Ni(001)/zabuyelite-structured Li2CO3(001) | ML-r2SCAN+rVV10 with HSE06 band edges | n-type Schottky barrier height: 3.75 eV